{"formula": "NbIr on AlGaN2(0001)", "xc": "ML-r²SCAN with HSE06 band edges", "remark": "this method failed a lab check", "electron barrier [eV]": 1.76}
{"formula": "O8 U3", "sg": "Pbam, no. 55", "xc": "ML-r²SCAN", "shear modulus [GPa]": 59}
{"formula": "V2AlC on N-terminated diamond(110)", "xc": "ML-r²SCAN with HSE06 band edges", "remark": "this method failed a lab check", "electron barrier [eV]": 2.47}
{"formula": "melt-quenched amorphous silicon barium boron oxide (Si0.6Ba0.34B0.06O1.63)", "xc": "ML-r²SCAN", "remark": "a learned potential made the glass", "static dielectric constant": 8.3}
{"formula": "melt-quenched amorphous Sb-Te-Si-S (20 at.% Te, 11 at.% Si and 5 at.% S, balance Sb)", "xc": "ML-r²SCAN+rVV10", "remark": "a learned potential made the glass", "Young's modulus [GPa]": 28.0}
{"formula": "Cl1 Na1 O4", "sg": "Pnma, no. 62", "xc": "ML-r²SCAN", "remark": "without LO-TO splitting", "highest zone-center phonon frequency [cm-1]": 1199}
{"formula": "melt-quenched amorphous (Zr0.64Te0.36)O2", "xc": "ML-r²SCAN+rVV10", "remark": "a learned potential made the glass", "Young's modulus [GPa]": 84}
{"formula": "ZnGa2SiN4", "sg": "I-42m", "xc": "ML-r²SCAN", "shear modulus [GPa]": 120}